A fitted model's guesses for real and hypothetical materials

ML-r2SCAN meta-GGA predicts that MgSc8ZnCu4Pt2 (#162) has a Drude plasma frequency of 3.2 eV.
ML-r2SCAN meta-GGA predicts that Mg3Zr6Ta12Al2Pt (#12) has a Drude plasma frequency of 2.7 eV.
ML-r2SCAN meta-GGA gives SrBa4Ru (Immm) a Drude plasma frequency of 1.9 eV.
ML-r2SCAN+rVV10 predicts that La4AsTe3 (#139) has a Drude plasma frequency of 4.1 eV.
ML-r2SCAN meta-GGA gives Ti6MoIr5 (#65) a Drude plasma frequency of 4.2 eV.
ML-r2SCAN meta-GGA gives Zn4RhAg2 (#139) a Drude plasma frequency of 5.9 eV.
ML-r2SCAN meta-GGA predicts that Zr5V14Co7N13 (#166) has a Drude plasma frequency of 1.9 eV.
ML-r2SCAN meta-GGA predicts that Zr3RhAu2Zn3 (#1) has a Drude plasma frequency of 2.9 eV.